Compound & Space group & Theory & Onset of direct absorption at 10 per μm [eV] \\
\hline
orthorhombic AgLiMgCl₄ & Imma & ML-r2SCAN shifted to the HSE06 gap & 6.10 \\